ML estimates for known or invented materials (not simulated directly).

When RbLi₂As (Pmmn) is calculated with ML-r²SCAN+rVV10, the electron m* (∥ c) is 0.218 mₑ.